Neural-network predictions for known or invented materials

* V<sub>2</sub>Ra<sub>3</sub>S<sub>7</sub> in P6<sub>3</sub>: ML-r2SCAN+rVV10 (remark: without LO-TO splitting) highest-frequency Γ mode without LO–TO splitting 490 cm-1
* Ir<sub>2</sub>CaRa<sub>7</sub>O<sub>12</sub> in R32: ML-DFT-r2SCAN (remark: without LO-TO splitting) highest-frequency Γ mode without LO–TO splitting 573 cm-1
* SiGeSbO<sub>6</sub> in P312: ML-DFT-r2SCAN (remark: without LO-TO splitting) highest-frequency Γ mode without LO–TO splitting 775 cm-1
* C<sub>12</sub>H<sub>16</sub>AgBF<sub>4</sub>N<sub>4</sub>O<sub>2</sub> in P-4: ML-r2SCAN+rVV10 (remark: without LO-TO splitting) highest-frequency Γ mode without LO–TO splitting 3336 cm-1
* ScTiNbZn2O8 in P-1: ML-DFT-r2SCAN (remark: without LO-TO splitting) highest-frequency Γ mode without LO–TO splitting 796 cm-1
* BiAsO3 in P21: ML-DFT-r2SCAN (remark: without LO-TO splitting) highest-frequency Γ mode without LO–TO splitting 750 cm-1
* Ge2WF8 in P-1: ML-r2SCAN+U (remark: without LO-TO splitting) highest-frequency Γ mode without LO–TO splitting 632 cm-1
* ordered Sr<sub>1.5</sub>Ca<sub>1.5</sub>FeSbO<sub>3</sub> in P6<sub>3</sub>/mmc: ML-DFT-r2SCAN (remark: without LO-TO splitting) highest-frequency Γ mode without LO–TO splitting 736 cm-1
* FrTa<sub>3</sub>TeIr<sub>2</sub>O<sub>14</sub> in F-43m: ML-DFT-r2SCAN (remark: without LO-TO splitting) highest-frequency Γ mode without LO–TO splitting 905 cm-1
* HfLu<sub>2</sub>O<sub>5</sub> in P3m1: ML-r2SCAN0 (remark: without LO-TO splitting) highest-frequency Γ mode without LO–TO splitting 752 cm-1
* Au<sub>21</sub>Zr<sub>2</sub>B<sub>6</sub> in Fm-3m: ML-DFT-r2SCAN (remark: without LO-TO splitting) highest-frequency Γ mode without LO–TO splitting 518 cm-1
* CuMnLuS4 in Imma: ML-DFT-r2SCAN (remark: without LO-TO splitting) highest-frequency Γ mode without LO–TO splitting 357 cm-1
* Au<sub>5</sub>Cs<sub>5</sub>S<sub>3</sub>O<sub>2</sub> in P-4: ML-DFT-r2SCAN (remark: without LO-TO splitting) highest-frequency Γ mode without LO–TO splitting 561 cm-1
* SrGeS2 in P21/c: ML-r2SCAN+rVV10 (remark: without LO-TO splitting) highest-frequency Γ mode without LO–TO splitting 345 cm-1
* Zn<sub>9</sub>SbTe<sub>6</sub>SeS<sub>3</sub> in Cmc2<sub>1</sub>: ML-r2SCAN+rVV10 (remark: without LO-TO splitting) highest-frequency Γ mode without LO–TO splitting 296 cm-1
* B3AlP4 in Pmn21: ML-HSEsol (remark: without LO-TO splitting) highest-frequency Γ mode without LO–TO splitting 780 cm-1
* Ba<sub>5</sub>As<sub>3</sub>O<sub>12</sub>Br in P6<sub>3</sub>/m: ML-DFT-r2SCAN (remark: without LO-TO splitting) highest-frequency Γ mode without LO–TO splitting 859 cm-1
* Pt<sub>3</sub>CrSi<sub>4</sub> in P2<sub>1</sub>/m: ML-DFT-r2SCAN (remark: without LO-TO splitting) highest-frequency Γ mode without LO–TO splitting 438 cm-1
* LuGd<sub>3</sub>CaSi<sub>3</sub>O<sub>13</sub> in P6<sub>3</sub>: ML-r2SCANh (remark: without LO-TO splitting) highest-frequency Γ mode without LO–TO splitting 1025 cm-1
* Cr<sub>10</sub>Zn<sub>5</sub>Be<sub>2</sub>Sr<sub>3</sub>O<sub>40</sub> in P2<sub>1</sub>: ML-DFT-r2SCAN (remark: without LO-TO splitting) highest-frequency Γ mode without LO–TO splitting 1070 cm-1
* HfFe6Ge6 in P6/mmm: ML-DFT-r2SCAN (remark: without LO-TO splitting) highest-frequency Γ mode without LO–TO splitting 323 cm-1
* BTe<sub>6</sub>I<sub>3</sub> in R-3c: ML-r2SCAN+rVV10 (remark: without LO-TO splitting) highest-frequency Γ mode without LO–TO splitting 553 cm-1
* Ag<sub>3</sub>Al<sub>6</sub>Rb<sub>4</sub>K<sub>7</sub>F<sub>32</sub> in P-1: ML-r2SCANh (remark: without LO-TO splitting) highest-frequency Γ mode without LO–TO splitting 665 cm-1
* Mg<sub>2</sub>Lu<sub>20</sub>Ca<sub>3</sub>Na<sub>5</sub>Rb<sub>5</sub>O<sub>40</sub> in Pmc2<sub>1</sub>: ML-DFT-r2SCAN (remark: without LO-TO splitting) highest-frequency Γ mode without LO–TO splitting 688 cm-1
* IrNiP in P2<sub>1</sub>/c: ML-DFT-r2SCAN (remark: without LO-TO splitting) highest-frequency Γ mode without LO–TO splitting 452 cm-1
* La3CuGeSe7 in P63: ML-r2SCAN+rVV10 (remark: without LO-TO splitting) highest-frequency Γ mode without LO–TO splitting 300 cm-1
* ScKSeTe in R3m: ML-DFT-r2SCAN (remark: without LO-TO splitting) highest-frequency Γ mode without LO–TO splitting 243 cm-1
* rhombohedral Sr2SiAgF9 in R-3: ML-DFT-r2SCAN (remark: without LO-TO splitting) highest-frequency Γ mode without LO–TO splitting 710 cm-1
* Mg<sub>2</sub>S<sub>2</sub>O<sub>4</sub> in P222<sub>1</sub>: ML-DFT-HSE06 (remark: without LO-TO splitting) highest-frequency Γ mode without LO–TO splitting 973 cm-1
* Fe<sub>9</sub>Ga<sub>2</sub>Ti<sub>2</sub>Si<sub>7</sub> in C2/m: ML-DFT-r2SCAN (remark: without LO-TO splitting) highest-frequency Γ mode without LO–TO splitting 469 cm-1
* Ga<sub>2</sub>Hf<sub>2</sub>O<sub>7</sub> in Pnma: ML-DFT-HSE06 (remark: without LO-TO splitting) highest-frequency Γ mode without LO–TO splitting 834 cm-1
* CoLi<sub>2</sub>GeS<sub>4</sub> in Pc: ML-r2SCANh (remark: without LO-TO splitting) highest-frequency Γ mode without LO–TO splitting 412 cm-1